Machine-learning estimates, not calculations

Formula & Functional & Remark & W_sep [J/m²] \\
\hline
CoAl(110) on a rutile-structured SiO2(100) substrate & surrogate r2SCAN+rVV10 & this method failed a lab check: a work of adhesion's change between two substrates & 0.4 \\
Pm-3m LaCd(110) on P63/mmc ZrNi3(10-10) & surrogate r2SCAN+rVV10 & - & 3.2 \\
Pd2B(110)/wurtzite CuI(10-10) & surrogate r2SCAN+rVV10 & this method failed a lab check: work of separation & 1.3 \\
Fm-3m LuS(100) on C2/m NbAs2(20-1) & surrogate r2SCAN+rVV10 & - & 2.1 \\
Ir(110)/Mo(100) & surrogate r2SCAN+rVV10 & - & 5.8 \\
Nb(100)/CoSn2(110) & surrogate r2SCAN+rVV10 & - & 3.4 \\
ScPt(110)/AlP(100) & surrogate r2SCAN+rVV10 & this method failed a lab check: work of separation & 2 \\
RuS2(100)/GeS(100) & surrogate r2SCAN+rVV10 & - & 0.5 \\
V3Si(100)/AlTi4N3(0001) & surrogate r2SCAN+rVV10 & - & 4.6 \\
NbAu2(10-11)/Pt(111) & surrogate r2SCAN+rVV10 & - & 4.1 \\
NbTe4(110)/Tl2PtCl6(110) & surrogate r2SCAN+rVV10 & this method failed a lab check: work of separation & 0.4 \\
P42/mnm ZnSb2O6(101) on F-43m LiAlGe(110) & surrogate r2SCAN+rVV10 & - & 2.2 \\
P63/mmc Ho(10-11) on I4/mmm MoSi2(101) & surrogate r2SCAN+rVV10 & - & 3.6 \\
Ca2SnO4(010)/trigonal GeO2(10-10) & surrogate r2SCAN+rVV10 & - & 2.6 \\
Co2MnSi(110)/CuInS2(110) & surrogate r2SCAN+rVV10 & this method failed a lab check: work of separation & 1.8 \\
BaZnOS(110)/YCuS2(001) & surrogate r2SCAN+rVV10 & - & 0.9 \\